Estimated by a model fitted to DFT

| Crystal | Functional | Work per unit area to separate the interface into two free surfaces [J/m²] |
|---|---|---|
| Im-3m Li(110) on Fm-3m Co2MnGa(111) | estimated r²SCAN+rVV10 | 2.62 |
| fcc Au(111)/hexagonal NdGa₂(0001) | estimated r²SCAN+rVV10 | 2.76 |